A machine-learned model estimated all of the following values to approximate the stated functional; they are not calculations or measurements. Some random noise has been added.

The ML-estimated r2SCAN number for the best-site segregation energy (interface minus semiconductor interior) of Be at a site normally held by Si at the interface of Si(001) with an overlayer of amorphous Nb2O5 (remark: an idealized interface; a learned potential made the glass) is -2.39 eV.
Estimated segregation energy (best interface site versus semiconductor bulk, negative values favour pile-up) for Al substituting for Ge at the Ir2Si/Ge(001) interface (remark: an idealized interface) (ML-estimated r2SCAN): about -0.85 eV.
Question: For an interstitial Nb atom at the interface of Mo2N on Ge(001) (remark: an idealized interface), what is the interfacial dopant segregation energy in ML-estimated r2SCAN? Answer: -2.5 eV.
In ML-estimated r2SCAN, the bulk-to-interface segregation energy associated with an extra H atom between lattice sites where CaGe meets Si(110) (remark: an idealized interface) is -1.31 eV.
[ML-estimated r2SCAN] The best-site segregation energy (interface minus semiconductor interior) for Ge substituting for Si at the buried interface of V3Ge-covered Si(111) (remark: an idealized interface) is about 0.3 eV.
Going by ML-estimated r2SCAN, the interface segregation energy for an interface between amorphous Ti0.8Zr0.2O2 and Ge(001) containing an extra Hf atom between lattice sites (remark: an idealized interface; a learned potential made the glass) should be about -6.2 eV.
Going by ML-estimated r2SCAN, the best-site segregation energy for a single Ru interstitial at the buried interface of Hf3Rh5-covered Ge(001) (remark: an idealized interface) should be -2.49 eV.
In the case of an interface between Zr2Si and Si(111) containing an interstitial Mo atom (remark: an idealized interface), the interfacial segregation energy from ML-estimated r2SCAN is -2.32 eV.
Note on an interface between CaSi and Si(110) containing the Cu_i defect (remark: an idealized interface): interface segregation energy (lowest-energy interface site minus semiconductor bulk site) with ML-estimated r2SCAN is -0.9 eV.
Within the ML-estimated r2SCAN approximation, the dopant segregation energy (positive if the dopant prefers the semiconductor interior to every interface site) for the As_Si substitutional defect in the interfacial region of amorphous Sc0.9Hf0.1O1.55/Si(001) (remark: an idealized interface; a learned potential made the glass) takes the value about -0.5 eV.
The ML-estimated r2SCAN value of the best-site segregation energy for an interface between TiSi (FeB type) and SiGe(001) containing interstitial S (remark: an idealized interface) is -2.09 eV.
[ML-estimated r2SCAN] The interface segregation energy (lowest-energy interface site minus semiconductor bulk site) for the YIn (relaxed from COD 1539397)/Si(111) heterointerface hosting a single O interstitial (remark: an idealized interface) is -2.5 eV.
The best-site segregation energy (interface minus semiconductor interior) obtained with ML-estimated r2SCAN for the NbB (relaxed from COD 1511254)/Si(001) interface with a single Sc interstitial (remark: an idealized interface) is -3.0 eV.
ML-estimated r2SCAN | an interface between Y3Si5 and SiGe(110) containing interstitial Mn (remark: an idealized interface) | segregation energy (best interface site versus semiconductor bulk, negative values favour pile-up) | -2.0 eV
Our ML-estimated r2SCAN estimate of the best-site segregation energy for an interstitial H atom sitting between the NiSi2 film and the Ge(110) surface (remark: an idealized interface) is -1.37 eV.
The ML-estimated r2SCAN result for the dopant segregation energy of N at a site normally held by Si at the BaGe6/Si(110) interface (remark: an idealized interface) is -1.95 eV.
For a single Zr interstitial in the interfacial region of Nb3Ge (A15)/Ge(110) (remark: an idealized interface), the ML-estimated r2SCAN best-site segregation energy (interface minus semiconductor interior) is about -2.89 eV.
The interface segregation energy obtained with ML-estimated r2SCAN for a single vanadium interstitial in the interfacial region of Er5Si3/SiGe(001) (remark: an idealized interface) is -1.67 eV.
